We used a machine-learned model to estimate what the named method would give for every value below; these are not calculations or measurements. Some random noise has been added.

In this work, the relaxed adhesion energy (work per area to split the interface, minimized over which surface keeps the impurity) for Pt(001) on delafossite-type PtCoO2(11-20) with 1.09 ML of B trapped beneath the film (remark: not checked against measurements) at the ML-predicted r2SCAN level is about 2.5 J/m².
Going by ML-predicted r2SCAN+rVV10, the work of separation (relaxed, with the impurity staying on whichever surface gives the lower energy) for the Ag(111)/MnP-type NiGe(111) interface after the addition of an amount of H equivalent to 1/3 ML (remark: this method has passed no lab check, and failed one on pairs that react) should be about 1.6 J/m².
We consider the LaB6/Si(001) interface with the Ga-on-Si substitution (remark: an idealized interface), for which the ML-predicted r2SCAN segregation energy (final minus initial energy as the dopant leaves the semiconductor interior for the best interface site) is -0.6 eV.
Applied to the Sn(100)/CaF2(111) (fluorite structure) stack with Mn at an areal density of 11.4 nm^-2 between the layers (remark: not checked against measurements), ML-predicted r2SCAN gives the separation energy per unit area (after relaxation, impurity kept on the side that minimizes the energy) as 0.25 J/m2.
ML-predicted r2SCAN+rVV10 predicts the relaxed work of separation (cost per unit area of detaching the film, with the impurity on the more favourable face) for Ag(111)/W5Si3-type Mo5Si3(101) with 2.9e14 atoms/cm² of Mg between film and substrate (remark: this method has passed no lab check, and failed one on pairs that react) to be about 2.5 J/m2.
The predicted pair binding energy for an extra Cl atom between lattice sites directly beside a single S atom replacing O in rutile GeO2 (remark: all defects neutral), using ML-predicted HSE06, is about 0.2 eV.
Modelling Al substituting for Si at the interface that Si(001) forms with Ga (α-gallium) (remark: an idealized interface) with ML-predicted r2SCAN, one finds that the bulk-to-interface segregation energy is about -0.7 eV.
The ML-predicted r2SCAN functional places the segregation energy (best interface site versus semiconductor bulk, negative values favour pile-up) for Pd3P on SiGe(001) with the N-on-Si substitution at the interface (remark: an idealized interface) at -1.7 eV.
The value we adopt for the ML-predicted HSE06 pair binding energy (neutral charge states, negative if unbound) of interstitial Mo as a nearest neighbour of an interstitial W atom in C is 4.63 eV.
In ML-predicted HSE06, the binding energy (drop in energy from two distant neutral defects to one neutral pair) associated with Fe at an interstitial site immediately neighbouring the Na_i defect in germanium is 0.9 eV.
The ML-predicted HSE06 number for the neutral complex binding energy of a complex of the N-on-O substitution and interstitial Sc at nearest-neighbour separation in HfO2 (P21/c) is 4.0 eV.
Method: ML-predicted HSE06; property: trapping energy (energy released when the neutral cluster binds one more neutral interstitial); structure: the Ta_i defect added to a single Sn3V defect in Si (Fd-3m); value: about 2.04 eV.
Next is the CuPd(110)/rutile-type RuO2(100) interface after the addition of Cr at a coverage of 0.69 ML (remark: this method has passed no lab check, and failed one on pairs that react), where ML-predicted r2SCAN+rVV10 puts the relaxed work of separation (impurity left on the energetically preferred surface) at about 2.7 J/m².
In ML-predicted HSE06, the defect binding energy (pair and separate parts all uncharged, positive means bound) associated with the Ti interstitial next to substitutional Hf in Ge is 1.33 eV.
If you need the relaxed interfacial work of separation for the Rh(001)/HfO2(101) (tetragonal zirconia structure) interface with H at 0.40 monolayer coverage (remark: not checked against measurements), ML-predicted r2SCAN gives 0.7 J/m².
